Machine-learning estimates, not calculations

Pm-3m VRh3(111) on R3m MoS2(0001) by ML-r²SCAN+rVV10 (remark: this method failed a lab check: work of separation) => work of separation 1.8 J/m²
ZrTe(10-10)/Bi2In4S9(001) by ML-r²SCAN+rVV10 (remark: this method failed a lab check: work of separation) => work of separation 0.5 J/m²
VP(10-10)/Ta2Ni(101) by ML-r²SCAN+rVV10 => work of separation 4.2 J/m²
Pm-3m NiAl(110) on I-42d AgInSe2(110) by ML-r²SCAN+rVV10 (remark: this method failed a lab check: work of separation) => work of separation 1.2 J/m²
I4/mmm Rb2HgO2(001) on P4mm PbTiO3(100) by ML-r²SCAN+rVV10 => work of separation 1.6 J/m²
Bi2OS2(001)/Ag2ZnSnS4(001) by ML-r²SCAN+rVV10 => work of separation 0.5 J/m²
TaGe2(10-10)/Mo3Al2C(110) by ML-r²SCAN+rVV10 => work of separation 3.7 J/m²
ScNi2(111)/TaB2(0001) by ML-r²SCAN+rVV10 => work of separation 5.1 J/m²
P6/mmm SrAg5(11-21) on Pnna SnWO4(010) by ML-r²SCAN+rVV10 (remark: this method failed a lab check: work of separation) => work of separation 1.3 J/m²
Ho(10-10)/PtSi(011) by ML-r²SCAN+rVV10 => work of separation 3.9 J/m²
Pnma Co2Si(001) on P63/mmc K3Bi(10-11) by ML-r²SCAN+rVV10 (remark: this method failed a lab check: work of separation) => work of separation 1.3 J/m²
PdSi(101)/TiH2(101) by ML-r²SCAN+rVV10 => work of separation 2 J/m²
Zr3AlN(001)/Ti2GaN(0001) by ML-r²SCAN+rVV10 => work of separation 3.6 J/m²
Hf2Ge(101)/TiAlN2(001) [rock salt (100)] by ML-r²SCAN+rVV10 => work of separation 2 J/m²
Cmcm Hf3AlN(001) on P4/nmm BaHCl(001) by ML-r²SCAN+rVV10 (remark: this method failed a lab check: work of separation) => work of separation 0.6 J/m²
TiO(201)/Ag2F(01-11) by ML-r²SCAN+rVV10 => work of separation 2.8 J/m²
BaAgP(0001)/GdNbO4(22-1) by ML-r²SCAN+rVV10 => work of separation 1.1 J/m²
VRh3(110)/LiGa(111) by ML-r²SCAN+rVV10 => work of separation 3.3 J/m²
TlCl(110)/Bi2Se3O10(100) by ML-r²SCAN+rVV10 => work of separation 0.2 J/m²
P63/mmc Ti2InN(0001) on P-31m PbSb2O6(11-20) by ML-r²SCAN+rVV10 (remark: this method failed a lab check: work of separation) => work of separation 5 J/m²
TaRu(101)/Hf3Ge2(110) by ML-r²SCAN+rVV10 => work of separation 4.2 J/m²
zinc blende-type BN(110) with a Ni(001) overlayer by ML-r²SCAN+rVV10 (remark: this method failed its lab check) => work of separation 2.3 J/m²
TbMg(100)/hexagonal GaN(10-10) by ML-r²SCAN+rVV10 (remark: this method failed a lab check: work of separation) => work of separation 3 J/m²
Pm-3n Nb3Pt(111) on R-3m Sb2Te2Se(0001) by ML-r²SCAN+rVV10 (remark: this method failed a lab check: work of separation) => work of separation 2.8 J/m²